Estimates, from a fitted model

# ML-estimated longitudinal sound speed [m/s]; ML-estimated polycrystalline Young's modulus [GPa]; ML-estimated enthalpy of formation [eV/atom]; ML-estimated Debye temperature θ_D [K]
MgZnSn2As4: 4325 70 -0.31 274
CdGaAlSe4: 3666 55 -0.87 233
GeCl2: 3042 22.8 -0.91 184
HgAlC4O4: 4398 34.4 -0.99 264